TiOs in contact with aluminum nitride (10-10) by ML-DFT (r2SCAN) → interfacial energy 2.82 J/m2
FIn3Te4 [R3m], (11-20)-oriented surface by ML-RPBE → energy of adsorption of OH (GGA-RPBE) 0.50 eV
Fe6Si2B [P-62m] by ML-DFT-PBEsol → electron-phonon resistivity at 300 K 28.0 uOhm cm
a-Al0.7Ta0.3O1.54As0.17 in contact with 4H-SiC by ML-r2SCAN with hybrid band edges (remark: a learned potential made the glass; this method failed a lab check) → CBO (Al0.7Ta0.3O1.54As0.17 relative to 4H-SiC) 0.64 eV
amorphous Ti61N22C9H8 at 2.348 g/cm³ by ML-r2SCAN+rVV10 (remark: a learned potential made the glass) → elastic modulus (E) 192 GPa
NaSmTiO4 [P4/nmm] by ML-DFT (r2SCAN) → ε∞ (r2SCAN) 4.13
Sr6MgFe2MoO14 [P4/n], neutral O monovacancy, O-rich growth conditions by ML-DFT (r2SCAN) → formation energy 0.82 eV
GdLuTe4SO14 [C2/c] by ML-DFT (r2SCAN) → average LTC at 300 K excluding isotope scattering, from r2SCAN Boltzmann transport calculations 1.41 W/mK
Sr3InAlSn2 [Imm2] by ML-DFT (r2SCAN) → shear modulus μ 26.3 GPa
CrNbO5 [P21] by ML-r2SCAN+U → ΔEf -2.31 eV/atom
Sr3Li9Hf3Sc5Te [P21/m] by ML-hybrid DFT (HSE06) → predicted energy gap 0.00 eV
face-centered cubic aluminum, isolated Sr impurity by ML-DFT (r2SCAN) → solution energy relative to the elemental solute 1.71 eV
CaFe2Si2 [I4/mmm] by ML-DFT (r2SCAN) (remark: without LO-TO splitting) → top zone-centre optical mode 371 cm^-1
BaNd4Se6 [Cmcm] by ML-r2SCAN+rVV10 → ΔEf -2.24 eV/atom
film of calcium tungstate (001) on YCuS2 (001) by ML-r2SCAN+rVV10 (remark: this method failed a lab check) → work of separation W_sep 0.58 J/m2
amorphous SiO2/HfO2 interface modified by an oxide layer of 75 at.% Ba and 25 at.% Pm on a cation basis by ML-DFT (r2SCAN) (remark: a learned potential made the glass; this method failed a lab check; the HfO2 is largely crystalline) → threshold voltage shift -1.193 V